Machine-learning estimates, not calculations

cubic SrS(100)/trigonal BaZnO₂(011̄2) interface / surrogate r2SCAN+rVV10 / work of separation: 1 J/m²
trigonal MgCl₂(0001)/trigonal ThCu₂P₂(101̄1) interface / surrogate r2SCAN+rVV10 / work of separation: 0.3 J/m²
CuPd(110) on top of Ti-ended Ti₅Si₃(101̄1) / surrogate r2SCAN+rVV10 (remark: this method has passed no lab check, and failed one on pairs that react) / work of separation: 4.1 J/m²
orthorhombic VB(111)/tetragonal Ti₅Se₄(110) interface / surrogate r2SCAN+rVV10 / work of separation: 2.1 J/m²
Ibam Ti6Ge5(010) on Fd-3m C(100) / surrogate r2SCAN+rVV10 (remark: this method failed a lab check: work of separation) / work of separation: 3.7 J/m²
cubic YPd₃(100)/tetragonal BaHI(001) interface / surrogate r2SCAN+rVV10 (remark: this method failed a lab check: work of separation) / work of separation: 0.9 J/m²
tetragonal TaP(103)/hexagonal Ta₂GaC(0001) interface / surrogate r2SCAN+rVV10 / work of separation: 4.2 J/m²
orthorhombic Ag₂BaSnS₄(001)/cubic ScN(100) interface / surrogate r2SCAN+rVV10 / work of separation: 0.7 J/m²
orthorhombic PdSi(011)/rhombohedral InF₃(011̄2) interface / surrogate r2SCAN+rVV10 (remark: this method failed a lab check: work of separation) / work of separation: 0.9 J/m²
hexagonal Zr(0001)/W(111) (Im3̄m) interface / surrogate r2SCAN+rVV10 / work of separation: 4.7 J/m²
tetragonal MnPt(110)/cubic LaMg₃(110) interface / surrogate r2SCAN+rVV10 / work of separation: 2.9 J/m²
P4/mmm TaRu(101) on F-43m SiGe(110) / surrogate r2SCAN+rVV10 (remark: this method failed a lab check: work of separation) / work of separation: 3.7 J/m²
Pm-3m TbHg(100) on Pm-3m TiRu(110) / surrogate r2SCAN+rVV10 / work of separation: 3.3 J/m²
hexagonal LiO(112̄0)/cubic AlP(110) interface / surrogate r2SCAN+rVV10 / work of separation: 1.5 J/m²
Cd(0001) on GeO2(100) (rutile structure) / surrogate r2SCAN+rVV10 (remark: this method failed a lab check: a work of adhesion's change between two substrates) / work of separation: 0.5 J/m²
trigonal Ta₂C(011̄1)/orthorhombic Sr₂Si(001) interface / surrogate r2SCAN+rVV10 (remark: this method failed a lab check: work of separation) / work of separation: 1.6 J/m²
monoclinic Pd₇Se₂(001)/tetragonal BaSrTi₂O₆(110) [perovskite (100)] interface / surrogate r2SCAN+rVV10 (remark: this method failed a lab check: work of separation) / work of separation: 1.2 J/m²
orthorhombic Pd₃S(001)/orthorhombic PtO₂(010) interface / surrogate r2SCAN+rVV10 (remark: this method failed a lab check: work of separation) / work of separation: 2.2 J/m²
tetragonal Li₂CN₂(101)/orthorhombic Cu₂MgSiSe₄(010) interface / surrogate r2SCAN+rVV10 / work of separation: 0.3 J/m²
cubic Co₂MnGa(100)/hexagonal Dy(101̄0) interface / surrogate r2SCAN+rVV10 / work of separation: 3.5 J/m²
cubic VH₂(110)/cubic Au(110) interface / surrogate r2SCAN+rVV10 / work of separation: 2.5 J/m²
tetragonal MnIr(101)/hexagonal AlTi₄N₃(0001) interface / surrogate r2SCAN+rVV10 / work of separation: 4.9 J/m²
rhombohedral CsICl₂(123̄2)/tetragonal Bi₂O₂Te(103) interface / surrogate r2SCAN+rVV10 / work of separation: 0.3 J/m²
cubic Cr₃Si(110)/tetragonal Ni₃P(110) interface / surrogate r2SCAN+rVV10 / work of separation: 4.6 J/m²
tetragonal Mo₂B(001)/tetragonal Cr₅B₃(101) interface / surrogate r2SCAN+rVV10 / work of separation: 6.2 J/m²
Pd(001) on top of B-ended ZrB₂(0001) / surrogate r2SCAN+rVV10 (remark: this method has passed no lab check, and failed one on pairs that react) / work of separation: 4.8 J/m²
cubic ScB₁₂(111)/trigonal Mg₄Nb₂O₉(0001) interface / surrogate r2SCAN+rVV10 (remark: this method failed a lab check: work of separation) / work of separation: 1.3 J/m²
hexagonal V₂GaC(0001)/cubic HoTl(111) interface / surrogate r2SCAN+rVV10 / work of separation: 3 J/m²
orthorhombic Cu₃Al(021)/cubic Au(100) interface / surrogate r2SCAN+rVV10 / work of separation: 2.8 J/m²
tetragonal Zr₃Si(110)/cubic HfMo₂(110) interface / surrogate r2SCAN+rVV10 / work of separation: 4.5 J/m²
hexagonal Ti₂GaC(0001)/cubic ZrB₁₂(110) interface / surrogate r2SCAN+rVV10 / work of separation: 5.6 J/m²
cubic LaRu₂(110)/tetragonal TaRu(101) interface / surrogate r2SCAN+rVV10 / work of separation: 4.3 J/m²